B$_{3}$Sn (310) (space group P4$_{2}$/n, #86) was studied in ML-r2SCAN, where its surface energy equals 1.35 J/m2.

ordered ZnSe$_{0.8}$S$_{0.2}$ (space group Imm2, #44) was studied in ML-r2SCAN+rVV10, where its bulk modulus equals 70 GPa.

Within ML-HSE06, K$_{24}$Ir$_{8}$O$_{33}$ (111) (space group Amm2, #38) (from the bulk band edges) is found to have an ionization potential of 3.84 eV.

Ba$_{2}$TiVO$_{6}$ (space group P$\bar{1}$, #2) was studied in ML-r2SCAN+U, where its hole mass equals 5.0 m_e.

Ta(110) in contact with A-type sesquioxide-structured La$_{2}$O$_{3}$(0001) was studied in ML-r2SCAN+rVV10 (remark: this method failed a lab check), where its work of separation equals 1.73 J/m².

Within ML-r2SCAN+rVV10, BiSbI$_{6}$ (space group C2, #5) is found to have an electron effective mass of 0.67 m_e.

non-crystalline Hf–Si–Zr–O–N (24.6 at.% Hf, 5.9 at.% Si, 4.2 at.% Zr, 57.5 at.% O and 7.8 at.% N) was studied in ML-r2SCAN+rVV10 (remark: a learned potential made the glass), where its formation energy equals -3.32 eV/atom.

Within ML-r2SCAN+rVV10, BiOI monolayer on a RhTe$_{2}$ electrode is found to have a unrelaxed work of separation of 0.24 J/m².

Within ML-r2SCAN+rVV10, ordered GaSb$_{0.125}$As$_{0.125}$P$_{0.75}$ (space group C2/c, #15) is found to have an electron effective mass of 0.231 m_e.

ordered FeIr$_{2}$Ga$_{0.5}$Al$_{0.5}$ (112) (space group P4/mmm, #123) was studied in ML-RPBE, where its adsorption energy of O by RPBE equals 0.19 eV.

non-crystalline TeSe (atomic ratio Te:Se = 27:73) was studied in ML-r2SCAN+rVV10 (remark: a learned potential made the glass), where its Young's modulus equals 14.3 GPa.

cubic BaF$_{2}$(110)/layered hexagonal MgMoN$_{2}$(10$\bar{1}$2) was studied in ML-r2SCAN+rVV10 with HSE06 band edges, where its valence offset (film less substrate) equals -5.80 eV.